{"formula": "stack of two Nb3CoSe8 monolayers", "xc": "ML-r2SCAN+rVV10", "remark": "this method failed a lab check", "separation work [J m⁻²]": 0.355}
{"formula": "monoclinic MgSrCa2Se4", "sg": "P2/m", "case": "300 K", "xc": "ML-r2SCAN+rVV10", "isotopically pure lattice thermal conductivity [W/(m K)]": 3.9}